ML estimates for possibly hypothetical materials (not simulated directly).

Compound, Theory, Energy per unit area to separate the interface into unrelaxed slabs [J/m^2]
single-layer ZrS3 in contact with Sc (0001), ML-r2SCAN+rVV10, 6.32
single-layer MoSe2 in contact with Ag (111), ML-r2SCAN+rVV10, 0.71
monolayer MoSSe (Se side down) on Pb(111), ML-r2SCAN+rVV10, 0.42
single-layer PtTe2 in contact with Td-WTe2, ML-r2SCAN+rVV10, 0.27
single-layer MoSe2 in contact with Pb (111), ML-r2SCAN+rVV10, 0.43
single-layer phosphorene in contact with HfN (100), ML-r2SCAN+rVV10, 1.82
single-layer SnS2 in contact with Rh (111), ML-r2SCAN+rVV10, 3.16
single-layer Bi2Te3 in contact with Pt3Sn (111), ML-r2SCAN+rVV10, 1.13
monolayer GaS on PtTe, ML-r2SCAN+rVV10, 0.26
monolayer Bi2Se3 on Au(111), ML-r2SCAN+rVV10, 0.64
single-layer h-BN in contact with Nb2CS2, ML-r2SCAN+rVV10, 0.30
single-layer α-In2Se3 (octahedral In down) in contact with Rh (100), ML-r2SCAN+rVV10, 3.63
single-layer PtSe2 in contact with NbSe2, ML-r2SCAN+rVV10, 0.31
monolayer PtSe2 on Fe(110), ML-r2SCAN+rVV10, 1.81
single-layer PdS2 in contact with NbC (100), ML-r2SCAN+rVV10, 0.99
single-layer Bi2Te3 in contact with Co (10-10), ML-r2SCAN+rVV10, 2.18
single-layer PtS2 in contact with AuIn2 (111), ML-r2SCAN+rVV10, 0.61
monolayer PtS2 on Co(10-10), ML-r2SCAN+rVV10, 2.06
single-layer arsenene in contact with W (110), ML-r2SCAN+rVV10, 2.21
single-layer PtS2 in contact with CoSi2 (110), ML-r2SCAN+rVV10, 1.09
monolayer SnS on AuIn2(111), ML-r2SCAN+rVV10, 0.59
single-layer Bi2Se3 in contact with TaS2, ML-r2SCAN+rVV10, 0.27
single-layer PtTe2 in contact with RhTe2, ML-r2SCAN+rVV10, 0.53
single-layer Bi2Se3 in contact with NiSi2 (110), ML-r2SCAN+rVV10, 0.42
single-layer h-BN in contact with 1T-TaS2, ML-r2SCAN+rVV10, 0.28
single-layer HfSe2 in contact with HfTe2, ML-r2SCAN+rVV10, 0.23
single-layer MoSe2 in contact with TaSe2, ML-r2SCAN+rVV10, 0.32
monolayer h-BN on Ta(111), ML-r2SCAN+rVV10, 0.54
single-layer Bi2Te3 in contact with Ni (110), ML-r2SCAN+rVV10, 2.71
monolayer Bi2Se3 on TiSe2, ML-r2SCAN+rVV10, 0.25
single-layer BiOI in contact with TaN (110), ML-r2SCAN+rVV10, 1.20
single-layer Sb2Te3 in contact with NiTe2, ML-r2SCAN+rVV10, 0.31